Estimated by a model fitted to DFT

I4/mmm In(101) on Pm-3n Mo3Si(100) | ML-predicted r2SCAN+rVV10 | work of interfacial separation 2.8 J/m2
Mo(110)/fluorite-type CdF2(111) stack | ML-predicted r2SCAN+rVV10 (remark: this method failed a lab check: a work of adhesion's change between two substrates) | work of separation (WoS) 1.4 J/m2
cubic NbO(100)/orthorhombic IrSi(101) | ML-predicted r2SCAN+rVV10 | work of interfacial separation 3.7 J/m2
hexagonal Pd2Si(0001)/cubic Nb(100) | ML-predicted r2SCAN+rVV10 | work of interfacial separation 4.3 J/m2
cubic Rb2Te(111)/trigonal SrMg2N2(0001) | ML-predicted r2SCAN+rVV10 | work of interfacial separation 0.4 J/m2
Fd-3m YRh2(111) on P-3m1 Pr2O3(0001) | ML-predicted r2SCAN+rVV10 (remark: this method failed a lab check: work of separation) | work of interfacial separation 1.7 J/m2
cubic VH2(110)/tetragonal CdSnP2(110) | ML-predicted r2SCAN+rVV10 (remark: this method failed a lab check: work of separation) | work of interfacial separation 1.7 J/m2
hexagonal Er(0001)/monoclinic TaSb2(20-1) | ML-predicted r2SCAN+rVV10 | work of interfacial separation 2.6 J/m2
monoclinic Pt3Si(10-1)/orthorhombic LaCrO3(100) | ML-predicted r2SCAN+rVV10 (remark: this method failed a lab check: work of separation) | work of interfacial separation 2 J/m2
cubic ZrW2(110)/cubic SrPd2(110) | ML-predicted r2SCAN+rVV10 | work of interfacial separation 4 J/m2
hexagonal InGaO3(0001)/orthorhombic Mg2SiO4(100) | ML-predicted r2SCAN+rVV10 | work of interfacial separation 1.1 J/m2
W(100) [Im-3m]/hexagonal AlN(0001)A | ML-predicted r2SCAN+rVV10 (remark: this method failed a lab check: work of separation) | work of interfacial separation 4 J/m2
orthorhombic VB(001)/cubic DyH2(111) | ML-predicted r2SCAN+rVV10 | work of interfacial separation 2.7 J/m2
cubic NiSi2(111)/tetragonal BaTiO3(100) | ML-predicted r2SCAN+rVV10 (remark: this method failed a lab check: work of separation) | work of interfacial separation 1.3 J/m2
Cmcm TiSi2(001) on P212121 Ag2SiO3(001) | ML-predicted r2SCAN+rVV10 (remark: this method failed a lab check: work of separation) | work of interfacial separation 2.3 J/m2
tetragonal LaCuOSe(102)/tetragonal Sr3Ti2O7(001) | ML-predicted r2SCAN+rVV10 | work of interfacial separation 1 J/m2
tetragonal NbP(103)/cubic V3Si(110) | ML-predicted r2SCAN+rVV10 | work of interfacial separation 4.2 J/m2
Cc Cu2SnS3(010) on P63mc GaN(11-20) | ML-predicted r2SCAN+rVV10 | work of interfacial separation 0.7 J/m2
cubic TbHg(111)/tetragonal Y2BiO2(101) | ML-predicted r2SCAN+rVV10 | work of interfacial separation 1.9 J/m2
cubic Cu(110)/tetragonal CdZnTe2(001) [zincblende (100)] | ML-predicted r2SCAN+rVV10 (remark: this method failed a lab check: work of separation) | work of interfacial separation 1.3 J/m2
Fm-3m AcH2(111) on Fm-3m Cu(110) | ML-predicted r2SCAN+rVV10 | work of interfacial separation 2.2 J/m2
cubic Ge(110)/orthorhombic CaZrO3(001) | ML-predicted r2SCAN+rVV10 | work of interfacial separation 1.3 J/m2
Cmcm Pd3Te2(110) on Pnma Ru2Si(001) | ML-predicted r2SCAN+rVV10 | work of interfacial separation 2.7 J/m2
orthorhombic Ir2Si(001)/orthorhombic TaB(001) | ML-predicted r2SCAN+rVV10 | work of interfacial separation 5.1 J/m2